Estimates for ideal, clean interfaces

Crystal & Functional & Remark & Work of separation [J/m²] \\
\hline
ZrSiS(001) (P4/nmm) on a TiS$_{3}$(001) (P2$_{1}$/m) substrate & ML-estimated r2SCAN+rVV10 & this method failed a lab check: work of separation & 0.32 \\
Cu$_{2}$CdGeS$_{4}$(010) (Pmn2$_{1}$) on a ZnS(10-10) (P6$_{3}$mc) substrate & ML-estimated r2SCAN+rVV10 & - & 0.56 \\
SrRuO$_{3}$(100) (Pnma) on a ScPd$_{3}$(110) (Pm-3m) substrate & ML-estimated r2SCAN+rVV10 & - & 2.91 \\
Mg$_{2}$Sn(110) (Fm-3m) on an InOF(100) (Fddd) substrate & ML-estimated r2SCAN+rVV10 & - & 2.09 \\
Sn(100) coating on PbO(001) & ML-estimated r2SCAN+rVV10 & this method failed a lab check: a work of adhesion's change between two substrates & 0.39 \\
Co(110) (Fm-3m) on an InSe(0001) (P6$_{3}$/mmc) substrate & ML-estimated r2SCAN+rVV10 & this method failed a lab check: work of separation & 1.26 \\
HoTl(111) (Pm-3m) on a MoSi$_{2}$(001) (I4/mmm) substrate & ML-estimated r2SCAN+rVV10 & - & 2.65 \\
Lu$_{2}$Ti$_{2}$O$_{7}$(110) (Fd-3m) on a LiZnP(110) (F-43m) substrate & ML-estimated r2SCAN+rVV10 & - & 0.66 \\
CoSi$_{2}$(111) (Fm-3m) on a Tb(10-11) (P6$_{3}$/mmc) substrate & ML-estimated r2SCAN+rVV10 & - & 3.63 \\
LaPt$_{2}$(111) (Fd-3m) on a FePt(001) (P4/mmm) substrate & ML-estimated r2SCAN+rVV10 & - & 3.43 \\
P63/mmc Nb4AlC3(0001) on Cmcm Pd3Te2(010) & ML-estimated r2SCAN+rVV10 & - & 3.32 \\
P4/mmm TiAlN2(001) [rock salt (100)] on R-3m PtCoO2(0001) & ML-estimated r2SCAN+rVV10 & - & 4.96 \\